Estimated by a model fitted to DFT

Formula  Functional  Remark  Ideal work of separation [J/m²]
Cd(0001)–SnO2-terminated BaSnO$_{3}$(001) interface  ML-r2SCAN+rVV10  this method failed a lab check: a work of adhesion's change between two substrates  1.03
Pmn21 Cu2MgSiS4(010) on P63/mmc MoSe2(0001)  ML-r2SCAN+rVV10  -  0.27
Ca$_{2}$SnO$_{4}$(010)/RuSi(100)  ML-r2SCAN+rVV10  -  1.76
PdCoO$_{2}$(0001)/Ca$_{2}$SiO$_{4}$(100)  ML-r2SCAN+rVV10  this method failed a lab check: work of separation  1.33
Nb$_{5}$Si$_{3}$(101)/MgNb$_{2}$O$_{6}$(100)  ML-r2SCAN+rVV10  this method failed a lab check: work of separation  2.01
Ni$_{3}$Sn$_{4}$(20-1)/Ag$_{2}$BaSnS$_{4}$(010)  ML-r2SCAN+rVV10  this method failed a lab check: work of separation  1.04
Cu$_{3}$Al(001)/InAs(111)A  ML-r2SCAN+rVV10  this method failed a lab check: work of separation  1.36
Cmce CoGe2(201) on Fm-3m Al(110)  ML-r2SCAN+rVV10  -  2.37
Fdd2 Y3Ge5(010) on Fddd BaAu2P4(001)  ML-r2SCAN+rVV10  this method failed a lab check: work of separation  1.59
CoSi$_{2}$(110)/CaSnF$_{6}$(01-12)  ML-r2SCAN+rVV10  this method failed a lab check: work of separation  0.73
ZrSiO$_{4}$(110)/CsICl$_{2}$(10-11)  ML-r2SCAN+rVV10  -  0.66
TiIr$_{3}$(100)/MgGeAs$_{2}$(001)  ML-r2SCAN+rVV10  this method failed a lab check: work of separation  3.38